At the ML-HSE06 with spin–orbit coupling level, the AlAs₁₋ₓPₓ (x = 0.375)/InₓGa₁₋ₓP (x = 0.125) heterojunction on a (110) InP substrate (remark: this method failed a lab check) shows an electron barrier from the first layer into the second of -0.2 eV.

At the ML-HSE06 with spin–orbit coupling level, the InₓGa₁₋ₓAs (x = 0.1875)/ZnSe heterojunction on a (110) Si₀.₂₅Ge₀.₇₅ substrate (remark: this method failed a lab check) shows an electron barrier from the first layer into the second of 0.2 eV.

At the ML-HSE06 with spin–orbit coupling level, the In₀.₆₂₅Ga₀.₃₇₅As₀.₅₆₂₅P₀.₄₃₇₅/In₀.₅Al₀.₅As₀.₅P₀.₅ heterojunction on a (001) InP substrate (remark: this method failed a lab check) shows an electron barrier from the first layer into the second of 0.6 eV.

At the ML-HSE06 with spin–orbit coupling level, the In₀.₅Al₀.₀₆₂₅Ga₀.₄₃₇₅As/AlAs heterojunction on a (001) InP substrate (remark: this method failed a lab check) shows an electron barrier from the first layer into the second of 0.5 eV.

At the ML-HSE06 with spin–orbit coupling level, the Zn₀.₁₂₅Cd₀.₁₂₅Mg₀.₇₅S₀.₇₅Se₀.₂₅/InₓGa₁₋ₓP (x = 0.4375) heterojunction on a (001) ZnSe₀.₉₃₇₅Te₀.₀₆₂₅ substrate (remark: this method failed a lab check) shows an electron barrier from the first layer into the second of -0.1 eV.

At the ML-HSE06 with spin–orbit coupling level, InP0.875Sb0.125/Al0.4375Ga0.5625As0.75P0.25 on InP(110) (remark: this method failed a lab check) shows an electron barrier from the first layer into the second of 0.3 eV.

At the ML-HSE06 with spin–orbit coupling level, the ZnₓCd₁₋ₓTe (x = 0.0625)/CdₓMg₁₋ₓTe (x = 0.5) heterojunction on a (001) CdTe substrate (remark: this method failed a lab check) shows an electron barrier from the first layer into the second of 0.5 eV.

According to ML-HSE06 with spin–orbit coupling, the ZnₓCd₁₋ₓTe (x = 0.0625)/MgSe₁₋ₓTeₓ (x = 0.875) heterojunction on a (001) MgTe substrate (remark: this method failed a lab check) has an electron barrier from the first layer into the second of 0.9 eV.

At the ML-HSE06 with spin–orbit coupling level, In0.4375Al0.5625As/GaAs0.875P0.125 on In0.4375Al0.5625P(001) (remark: this method failed a lab check) shows an electron barrier from the first layer into the second of -0.1 eV.

According to ML-HSE06 with spin–orbit coupling, the In₀.₃₁₂₅Ga₀.₆₈₇₅As₀.₃₇₅P₀.₆₂₅/Al₀.₆₂₅Ga₀.₃₇₅As₀.₆₈₇₅P₀.₃₁₂₅ heterojunction on a (001) GaAs substrate (remark: this method failed a lab check) has an electron barrier from the first layer into the second of 0.1 eV.

According to ML-HSE06 with spin–orbit coupling, the InₓGa₁₋ₓAs (x = 0.625)/MgSe heterojunction on a (001) InAs substrate (remark: this method failed a lab check) has an electron barrier from the first layer into the second of 1.3 eV.

According to ML-HSE06 with spin–orbit coupling, the Si₁₋ₓGeₓ (x = 0.78125)/Si heterojunction on a (001) Si₀.₉₆₈₇₅Ge₀.₀₃₁₂₅ substrate (remark: this method failed a lab check) has an electron barrier from the first layer into the second of -0.3 eV.

According to ML-HSE06 with spin–orbit coupling, GaAs0.0625P0.8125Sb0.125/In0.3125Ga0.6875As on GaAs(110) (remark: this method failed a lab check) has an electron barrier from the first layer into the second of -0.4 eV.

At the ML-HSE06 with spin–orbit coupling level, GaSb/GaAs0.1875Sb0.8125 on InP(001) (remark: this method failed a lab check) shows an electron barrier from the first layer into the second of -0.2 eV.

According to ML-HSE06 with spin–orbit coupling, the GaP/In₀.₉₃₇₅Al₀.₀₆₂₅As₀.₇₅P₀.₂₅ heterojunction on a (001) InP substrate (remark: this method failed a lab check) has an electron barrier from the first layer into the second of -0.3 eV.

At the ML-HSE06 with spin–orbit coupling level, In0.6875Al0.0625Ga0.25P0.625Sb0.375/GaSb on InAs(110) (remark: this method failed a lab check) shows an electron barrier from the first layer into the second of 0.5 eV.

At the ML-HSE06 with spin–orbit coupling level, the In₀.₁₈₇₅Al₀.₃₇₅Ga₀.₄₃₇₅Sb/GaAs₁₋ₓSbₓ (x = 0.25) heterojunction on a (001) GaAs substrate (remark: this method failed a lab check) shows an electron barrier from the first layer into the second of 0.0 eV.

At the ML-HSE06 with spin–orbit coupling level, AlAs0.9375P0.0625/In0.125Al0.3125Ga0.5625As0.625P0.375 on GaAs(110) (remark: this method failed a lab check) shows an electron barrier from the first layer into the second of 0.2 eV.

According to ML-HSE06 with spin–orbit coupling, the InAs₁₋ₓPₓ (x = 0.625)/In₀.₉₃₇₅Ga₀.₀₆₂₅P₀.₃₁₂₅Sb₀.₆₈₇₅ heterojunction on a (001) Al₀.₉₃₇₅Ga₀.₀₆₂₅Sb substrate (remark: this method failed a lab check) has an electron barrier from the first layer into the second of 0.2 eV.

According to ML-HSE06 with spin–orbit coupling, the AlAs₁₋ₓPₓ (x = 0.375)/AlₓGa₁₋ₓAs (x = 0.8125) heterojunction on a (001) AlP substrate (remark: this method failed a lab check) has an electron barrier from the first layer into the second of 0.1 eV.

At the ML-HSE06 with spin–orbit coupling level, the InₓGa₁₋ₓAs (x = 0.5625)/In₀.₆₈₇₅Al₀.₂₅Ga₀.₀₆₂₅As₀.₆₈₇₅Sb₀.₃₁₂₅ heterojunction on a (001) GaSb substrate (remark: this method failed a lab check) shows an electron barrier from the first layer into the second of 0.4 eV.

According to ML-HSE06 with spin–orbit coupling, the InₓAl₁₋ₓP (x = 0.9375)/In₀.₅Al₀.₄₃₇₅Ga₀.₀₆₂₅As heterojunction on a (001) InP substrate (remark: this method failed a lab check) has an electron barrier from the first layer into the second of 0.1 eV.

According to ML-HSE06 with spin–orbit coupling, the In₀.₂₅Ga₀.₇₅As₀.₃₁₂₅Sb₀.₆₈₇₅/GaAs₁₋ₓSbₓ (x = 0.8125) heterojunction on a (001) ZnTe substrate (remark: this method failed a lab check) has an electron barrier from the first layer into the second of 0.2 eV.

According to ML-HSE06 with spin–orbit coupling, In0.3125Al0.6875As/In0.4375Ga0.5625As0.8125P0.1875 on InP(110) (remark: this method failed a lab check) has an electron barrier from the first layer into the second of -0.7 eV.